Machine-learning estimates, not calculations

hexagonal Co(0001) on trigonal SrGeTeO<sub>6</sub>(0001); ML-predicted r2SCAN+rVV10 (remark: this method failed a lab check: work of separation); work per unit area to separate the interface into two free surfaces: 0.49 J/m^2
cubic Ni(111) on cubic HoTl(111); ML-predicted r2SCAN+rVV10; work per unit area to separate the interface into two free surfaces: 2.93 J/m^2